Predictions of a model fitted to DFT (not simulated directly):

crystal	space group	case	functional	remark	result
RuO$_2$/Ge (110) Schottky contact	-	-	ML-DFT (r2SCAN)	-	interface energy -2.05 J/m²
IrO$_2$ (110)/ZrS$_3$ monolayer junction	-	-	ML-r²SCAN+rVV10 with HSE06 band edges	this method failed a lab check	electron barrier 0.75 eV
Al$_3$Ca$_2$Hf$_2$O$_{12}$Pr	I4$_1$/acd	(1 0 1) surface	ML-RPBE	-	adsorption energy of OH by RPBE -0.24 eV
PtTe$_2$/PdS$_2$ monolayer junction	-	-	ML-r²SCAN+rVV10	-	unrelaxed work of separation 0.29 J/m²